# Predictions of a model fitted to DFT for real and hypothetical materials (not calculations)

According to ML-r2SCAN with HSE06 band edges, Ni3Sb on GaN(10-10) (remark: this method failed a lab check) has an electron Schottky barrier of 1.23 eV.
At the ML-r2SCAN with HSE06 band edges level, IrSn2 on α-Ga2O3(11-20) (remark: this method failed a lab check) shows an electron Schottky barrier of 0.82 eV.
At the ML-r2SCAN with HSE06 band edges level, La5Si3 on H-terminated diamond(110) (remark: this method failed a lab check) shows an electron Schottky barrier of 3.93 eV.
According to ML-r2SCAN with HSE06 band edges, Mo3Os on InGaAs2(001) (remark: this method failed a lab check) has an electron Schottky barrier of -0.01 eV.
According to ML-r2SCAN with HSE06 band edges, an YRh/silicon(001) Schottky junction, with O segregated at the interface (remark: this method failed a lab check) has an electron Schottky barrier of 0.30 eV.
At the ML-r2SCAN with HSE06 band edges level, a Ti<sub>3</sub>Pt<sub>5</sub>/diamond(110) Schottky junction (remark: this method failed a lab check) shows an electron Schottky barrier of 4.26 eV.
At the ML-r2SCAN with HSE06 band edges level, a Nb<sub>3</sub>Pb/SiGe(110) Schottky junction (remark: this method failed a lab check) shows an electron Schottky barrier of 0.59 eV.
According to ML-r2SCAN with HSE06 band edges, Ta2AlC on SiGe(110) (remark: this method failed a lab check) has an electron Schottky barrier of 0.46 eV.
At the ML-r2SCAN with HSE06 band edges level, a titanium carbide/diamond(110) Schottky junction (remark: this method failed a lab check) shows an electron Schottky barrier of 4.32 eV.
At the ML-r2SCAN with HSE06 band edges level, a VSn<sub>2</sub>/6H-SiC(000-1) Schottky junction (remark: this method failed a lab check) shows an electron Schottky barrier of 1.58 eV.
According to ML-r2SCAN with HSE06 band edges, TiPdGe on Ga2AsP(001) (remark: this method failed a lab check) has an electron Schottky barrier of 0.98 eV.
According to ML-r2SCAN with HSE06 band edges, a Ta<sub>3</sub>B<sub>4</sub>/α-Ga<sub>2</sub>O<sub>3</sub>(11-20) Schottky junction (remark: this method failed a lab check) has an electron Schottky barrier of 0.44 eV.
According to ML-r2SCAN with HSE06 band edges, Mg2Cu on AlN(000-1) (remark: this method failed a lab check) has an electron Schottky barrier of 2.01 eV.
At the ML-r2SCAN with HSE06 band edges level, a NiGa/aluminum antimonide (110) Schottky junction (remark: this method failed a lab check) shows an electron Schottky barrier of 0.91 eV.
According to ML-r2SCAN with HSE06 band edges, VGe2 on InGaAs2(110) (remark: this method failed a lab check) has an electron Schottky barrier of -0.08 eV.
According to ML-r2SCAN with HSE06 band edges, Cu2Sb on BP(001) (remark: this method failed a lab check) has an electron Schottky barrier of 1.13 eV.
At the ML-r2SCAN with HSE06 band edges level, a zirconium dodecaboride/boron arsenide (110) Schottky junction (remark: this method failed a lab check) shows an electron Schottky barrier of 1.28 eV.
At the ML-r2SCAN with HSE06 band edges level, CaPb3 on F-terminated diamond(111) (remark: this method failed a lab check) shows an electron Schottky barrier of 0.67 eV.
According to ML-r2SCAN with HSE06 band edges, a HfSn/gallium antimonide (110) Schottky junction (remark: this method failed a lab check) has an electron Schottky barrier of 0.27 eV.
At the ML-r2SCAN with HSE06 band edges level, a Zr<sub>2</sub>Cu/germanium(110) Schottky junction (remark: this method failed a lab check) shows an electron Schottky barrier of 0.56 eV.
According to ML-r2SCAN with HSE06 band edges, an AuGa<sub>2</sub>/H-terminated diamond(110) Schottky junction (remark: this method failed a lab check) has an electron Schottky barrier of 4.91 eV.
At the ML-r2SCAN with HSE06 band edges level, Pd2B on ZnSe(001) (remark: this method failed a lab check) shows an electron Schottky barrier of 1.12 eV.
At the ML-r2SCAN with HSE06 band edges level, a TiNi<sub>2</sub>Ga/cadmium sulfide (0001) Schottky junction (remark: this method failed a lab check) shows an electron Schottky barrier of -0.21 eV.
According to ML-r2SCAN with HSE06 band edges, a ScGa<sub>2</sub>/germanium(111) Schottky junction (remark: this method failed a lab check) has an electron Schottky barrier of 0.36 eV.